Estimates for ideal, clean interfaces

tantalum hemicarbide (0001) (P-3m1) on copper gallium oxide (01-12) (R-3m) by surrogate r2SCAN+rVV10 (remark: this method failed a lab check: work of separation) -> interface separation energy 2.8 J m-2
vanadium(110) (Im-3m) on silica(001) (P41212) by surrogate r2SCAN+rVV10 (remark: this method failed a lab check: work of separation) -> interface separation energy 2.9 J m-2
yttrium monosilicide (010) (Cmcm) on zirconium(0001) (P63/mmc) by surrogate r2SCAN+rVV10 -> interface separation energy 2.3 J m-2
dimolybdenum carbide (010) (Pbcn) on ScPt(111) (Pm-3m) by surrogate r2SCAN+rVV10 -> interface separation energy 3.6 J m-2
titanium nitride (001) in contact with tin dioxide (101) (rutile structure) by surrogate r2SCAN+rVV10 (remark: this method failed a lab check: a work of adhesion's change between two substrates) -> work of interfacial separation per unit area 2.5 J m-2
tantalum nitride (10-11) (P-62m) on Hf2Ge(211) (I4/mcm) by surrogate r2SCAN+rVV10 -> interface separation energy 3.8 J m-2
SrHg(111) (Pm-3m) on ZrW2(111) (Fd-3m) by surrogate r2SCAN+rVV10 -> interface separation energy 3 J m-2
MgAg(110) (Pm-3m) on zirconium tritelluride (001) (P21/m) by surrogate r2SCAN+rVV10 -> interface separation energy 1 J m-2